Ca7Ti6Si(BO3)14 (R-3c) | ML-r2SCAN+rVV10 | ΔEf -3.08 eV atom⁻¹
TaW2MoN6 (Cmcm) | ML-r²SCAN | ΔEf -0.71 eV atom⁻¹
ZnAl3 (Pm-3m) | ML-r²SCAN | ΔEf 0.05 eV atom⁻¹
HfV2O5 (Cmc21) | ML-r2SCAN+U | ΔEf -2.98 eV atom⁻¹